Q: What does ML-DFT (r2SCAN) give for LaHo3(OH)12 (P-6)?
A: The atomization energy per atom is 4.9 eV/atom.